Surrogate-model predictions

At the surrogate HSE06 level, substitutional N on the O site paired with a single Zr atom replacing Al at nearest-neighbour distance in theta-Al2O3 (remark: shallow levels aren't counted) shows a ε(+2/+1) − E_V of 0.77 eV.
According to ML-estimated HSE06, a complex of a Sc_Hf substitution and an extra, interstitial N atom in polar orthorhombic HfO2 (remark: shallow levels aren't counted) has a thermodynamic charge transition level (+1/0) from the valence band of 2.21 eV.